{"compound": "Pb3O(SO4)2", "space_group": "Cmcm", "method": "ML-HSE06, of the electrons alone, at long wavelengths", "birefringence": 0.046}